an ML model of a dielectric-dependent hybrid + SOC gives the interface of PbTi0.5Ge0.5O3 with PbTi0.75Ge0.25O3, strained to LSAT (001) (remark: this method failed a lab check) a valence band lineup (PbTi0.5Ge0.5O3 measured from PbTi0.75Ge0.25O3) of -0.22 eV.
ML-r2SCAN+U gives Ba4Co3NbO12 (space group P1) (remark: without LO-TO splitting) a highest phonon wavenumber at q = 0 (without LO–TO splitting) of 746 cm-1.
ML-r2SCAN+rVV10 gives the Cu2SnTe3 (121) (Imm2)/MoP (10-10) (P-6m2) interface (remark: this method failed a lab check) an interfacial work of separation of 1.09 J m⁻².
ML-r²SCAN predicts that the (31-1) surface of Pt3SnSb5 (space group P2/m) has a surface energy per unit area of 0.90 J m⁻².
ML-r²SCAN predicts that the (102) surface of CaPd2As2 (space group I4/mmm) has a work function Φ of 3.74 eV.
ML-r²SCAN predicts that Li2BaSnF8 (space group I-4) has a hole effective mass mh* of 18.8 m_e.
ML-r2SCAN+rVV10 gives the point defect Va_F× in LiRuF7 (space group P41) (F-rich) an energy of formation of 1.61 eV.
ML-r²SCAN predicts that the AlN (10-10)–LaPt5 interface has an energy per unit interface area of 1.65 J m⁻².
ML-r²SCAN predicts that Rb2HgRuF8 (space group Fmm2) has a bulk modulus B0 of 31.0 GPa.
ML-r²SCAN predicts that LiBi2Sb2AuO8 (space group P1) has an electronic contribution to the dielectric constant of 5.17.
ML-r2SCAN with HSE06 band edges gives the ZnO (10-10)–Ca2N interface (remark: this method failed a lab check) a Schottky barrier height for electrons of -0.12 eV.
ML-HSE06 + SOC predicts that ZnS0.5Te0.5/GaAs0.8125P0.1875 on AlAs(001) (remark: this method failed a lab check) has a conduction band lineup (GaAs0.8125P0.1875 measured from ZnS0.5Te0.5) of -0.38 eV.
an ML model of a learned potential gives Sr21Si20.1O54.2N4.7 glass a ρ of 3.64 g cm⁻³.
ML-r2SCAN+rVV10 predicts that bilayer CrPSe3 (remark: this method failed a lab check) has a work of adhesion of 0.287 J m⁻².
ML-r2SCAN+U predicts that Cu7Co6ScO14 (space group R-3) (remark: without LO-TO splitting) has a highest phonon wavenumber at q = 0 (without LO–TO splitting) of 733 cm-1.
ML-r2SCAN+rVV10 with HSE06 band edges gives 1L-BiOCl/TiTe2 (remark: this method failed a lab check) a Schottky barrier height for electrons of 0.31 eV.